Estimates, from a fitted model

ML-estimated high-frequency dielectric constant
Co2FeF6 2.30
Rb<sub>3</sub>Nb<sub>6</sub>AgGe<sub>3</sub>O<sub>23</sub> 3.98
F<sub>12</sub>La<sub>2</sub>Sr<sub>3</sub> 2.32
Tl<sub>5.82</sub>K<sub>0.18</sub>SeI<sub>4</sub> 6.9
Rb<sub>5</sub>Br<sub>3</sub>Cl<sub>2</sub> 2.29
K₃NaCo₃Sn₂F₁₄ 2.28
CeSb<sub>3</sub>Br<sub>6</sub> 5.4
K<sub>7</sub>Mn<sub>2</sub>F<sub>15</sub> 2.09
K<sub>2</sub>MnP<sub>2</sub>S<sub>5.75</sub>Se<sub>0.25</sub> 4.29
C2O3 2.49
MnBi<sub>0.07</sub>Sb<sub>1.93</sub>Te<sub>4</sub> 30.3
In<sub>0.94</sub>Sn<sub>0.06</sub>Cl<sub>3</sub> 3.20
CaHg<sub>2</sub>Sb<sub>2</sub> 16.6
Na3Sr3Li15IrN9 5.2
CdSb2 16.7
TeC<sub>4</sub>S<sub>4</sub> 5.2